Properties predicted by machine learning for possibly hypothetical materials

Task: estimate the ML-r2SCAN result for MgAlCo9SnIr3 [P6/mmm].
Answer: Drude plasma frequency 3.51 eV

Task: estimate the ML-HSE06 with spin–orbit coupling result for Al0.75Ga0.25As/In0.375Al0.625As0.875Sb0.125 on Al0.8125Ga0.1875Sb(001) (remark: this method failed a lab check).
Answer: conduction-band edge of In0.375Al0.625As0.875Sb0.125 above that of Al0.75Ga0.25As -0.01 eV

Task: estimate the ML-r2SCAN+rVV10 result for F-43m LiZnP(110) on C2/m Gd3BiO3(100) (remark: this method failed a lab check).
Answer: work of separation 1.05 J/m2

Q: What does ML-r2SCAN give for Mg2HfPd4Sn intermetallic [P4/mmm]?
A: The Drude plasma frequency is 5.39 eV.

Q: What does ML-PBEsol give for Zr4Os3Pb intermetallic [R3]?
A: The bulk modulus B is 172 GPa.

Q: What does an ML model of the study of a defect (r2SCAN+rVV10, against HSE06's band edges) give for interstitial H in La3Cu3Bi4 intermetallic [I-43d] (remark: further charges may be stable)?
A: The E_form (mid-gap Fermi level, growth conditions favoring the defect) is 1.35 eV.

Q: What does an ML model of a learned potential give for amorphous GeAsTe (atomic ratio Ge:As:Te = 26:18:56)?
A: The density is 5.20 g cm⁻³.

Q: What does ML-r2SCAN+rVV10 give for a neutral Mg vacancy in La3TaMg5 [P63/mcm] (Mg-rich)?
A: The defect formation enthalpy ΔH_f is 1.19 eV.